Estimates, from a fitted model

Columns: ML-estimated v_L [km/s]; ML-estimated isotropic shear modulus [gigapascals]; ML-estimated hardness [GPa]; ML-estimated Debye temperature [kelvin]
SnTl4 [Pa-3] 1.99, 6.4, 0.333, 87.2
Cu2.9Ag0.1SbSe4 3.92, 22, 1.83, 235
K5O3 4.41, 14, 1.06, 282
Ba0.92Ni4Sb4.3Sn7.7 [Im-3] 4.19, 42, 4.58, 263
Ca1.64Co0.36GeO4 5.9, 36, 5.2, 427
Ir0.95Rh0.05Br3 2.48, 13, 1.70, 142
ClHO4 3.22, 6.9, 0.86, 244
NiP2Tb6 4.10, 37, 4.78, 245
SiNiGe 5.6, 49, 8.1, 365
Ti2Ni2InSb0.2As0.8 [I-42d] 5.5, 65, 6.7, 395